Properties predicted by machine learning (not first-principles results):

With ML-DFT-r2SCAN, we obtain for orthorhombic Sc$_2$Ir$_3$ (Fdd2, #43) a luminous transmittance T$_{lum}$ for a 10 nm thin film of 15.9 %.

With ML-DFT-r2SCAN, we obtain for orthorhombic Ti$_2$Ga$_2$In (Cmc2$_1$, #36) a luminous transmittance T$_{lum}$ for a 10 nm thin film of 24.1 %.

Calculations on orthorhombic Ru$_6$Ge$_5$ (Ibam, #72) with ML-DFT-r2SCAN yield a luminous transmittance T$_{lum}$ for a 10 nm thin film of 22.9 %.

With ML-DFT-r2SCAN, we obtain for orthorhombic MgS$_2$As (Cmcm, #63) a luminous transmittance T$_{lum}$ for a 10 nm thin film of 64.8 %.